At the ML-r2SCAN level, ordered Ba0.75Ca0.25F2 (space group I4/mmm) (absolute temperature 300 K) shows a heat-carrier mean free path (median) of 29 nm.

At the ML-r2SCAN level, BiSi2SbO8 (space group Cmmm) (absolute temperature 300 K) shows a heat-carrier mean free path (median) of 31 nm.

According to ML-r2SCAN, Sc2FePtBi2 (space group I-42d) (at 300 K) has a heat-carrier mean free path (median) of 67 nm.

At the ML-r²SCAN+rVV10 level, K2PbTh2Te6 (space group P321) (absolute temperature 300 K) shows a heat-carrier mean free path (median) of 19 nm.

At the ML-r²SCAN+U level, MgSO4 (space group R3m) (absolute temperature 300 K) shows a heat-carrier mean free path (median) of 14 nm.

According to ML-r2SCAN, K4RuH6 (space group R-3c) (absolute temperature 300 K) has a heat-carrier mean free path (median) of 18 nm.

At the ML-r2SCAN level, Ca5SnSb2Se10 (space group P1) (absolute temperature 300 K) shows a heat-carrier mean free path (median) of 10 nm.

According to ML-r²SCAN+rVV10, AgTlI4 (space group I-4) (at 300 K) has a heat-carrier mean free path (median) of 9 nm.

According to ML-r2SCAN, PdGeO4 (space group Cmmm) (absolute temperature 300 K) has a heat-carrier mean free path (median) of 66 nm.

According to ML-r2SCAN, Sr2ZnO3 (space group Cmc21) (at 300 K) has a heat-carrier mean free path (median) of 40 nm.

At the ML-r²SCAN+rVV10 level, Rb2NaAlSb2 (space group Ibam) (absolute temperature 300 K) shows a heat-carrier mean free path (median) of 24 nm.

According to ML-r²SCAN+rVV10, inverse perovskite Ba3GeO (space group Pnma) (absolute temperature 300 K) has a heat-carrier mean free path (median) of 7 nm.

At the ML-r2SCAN level, Sr2ScGaS5 (space group Cmc2_1) (absolute temperature 300 K) shows a heat-carrier mean free path (median) of 23 nm.

According to ML-r²SCAN+rVV10, Ca2Mg3CdNiS7 (space group P1) (at 300 K) has a heat-carrier mean free path (median) of 18 nm.

According to ML-r²SCAN+U, Zn2VO4 (space group Imma) (absolute temperature 300 K) has a heat-carrier mean free path (median) of 58 nm.

At the ML-r2SCAN level, SnHgMo2O2F14 (space group P2/c) (absolute temperature 300 K) shows a heat-carrier mean free path (median) of 6 nm.

At the ML-r²SCAN+rVV10 level, SrBi2O4 (space group C2/m) (absolute temperature 300 K) shows a heat-carrier mean free path (median) of 15 nm.

According to ML-r²SCAN+rVV10, AgInSe2 (space group P4_2/m) (absolute temperature 300 K) has a heat-carrier mean free path (median) of 7 nm.

At the ML-r2SCAN level, BaGaTaO5 (space group C2/c) (absolute temperature 300 K) shows a heat-carrier mean free path (median) of 31 nm.

According to ML-r²SCAN+U, GeCrVO6 (space group P-31c) (at 300 K) has a heat-carrier mean free path (median) of 40 nm.

At the ML-r2SCAN level, Ba2OS (space group Cmm2) (absolute temperature 300 K) shows a heat-carrier mean free path (median) of 15 nm.

At the ML-r²SCAN+rVV10 level, CsScGeS4 (space group P2_1) (absolute temperature 300 K) shows a heat-carrier mean free path (median) of 11 nm.

At the ML-r2SCAN level, CaB5Se7F3 (space group Cmc2_1) (absolute temperature 300 K) shows a heat-carrier mean free path (median) of 11 nm.

At the ML-r²SCAN+U level, Ba2BiO4 (space group P2_1/c) (absolute temperature 300 K) shows a heat-carrier mean free path (median) of 8 nm.

At the ML-r2SCAN level, Li2PbCdF8 (space group Cmmm) (absolute temperature 300 K) shows a heat-carrier mean free path (median) of 9 nm.

At the ML-r²SCAN+U level, BeSO4 (space group P1) (absolute temperature 300 K) shows a heat-carrier mean free path (median) of 25 nm.

According to ML-r2SCAN, ordered Al0.125Ga0.875N (space group Cm) (absolute temperature 300 K) has a heat-carrier mean free path (median) of 635 nm.

At the ML-r2SCAN level, SrZnS2 (space group C2/c) (absolute temperature 300 K) shows a heat-carrier mean free path (median) of 20 nm.

According to ML-r²SCAN+rVV10, KGaTe2 (space group I4/mcm) (at 300 K) has a heat-carrier mean free path (median) of 17 nm.

According to ML-r2SCAN, InZnDyO4 (space group Imma) (absolute temperature 300 K) has a heat-carrier mean free path (median) of 104 nm.

According to ML-r2SCAN, Nb2FePdBi2 (space group I-42d) (at 300 K) has a heat-carrier mean free path (median) of 56 nm.

At the ML-r²SCAN+rVV10 level, Ga2GeTe (space group I-42d) (absolute temperature 300 K) shows a heat-carrier mean free path (median) of 109 nm.